Surrogate-model predictions

monoclinic HfO2, vacancy on the Hf sublattice adjacent to substitutional Na on the Hf site / ML-HSE06 (remark: shallow levels aren't counted) / thermodynamic charge transition level (-5/-7) from the valence band: 2.91 eV
4H-SiC, S at a site normally held by Si adjacent to P occupying one Si site / estimated HSE06 (remark: shallow levels aren't counted) / energy of the +1/0 transition above the valence band top: 3.05 eV
β-Ga2O3, V_Ga vacancy next to a V_Ga vacancy / ML-HSE06 (remark: shallow levels aren't counted) / transition level above valence band (-5/-6): 2.97 eV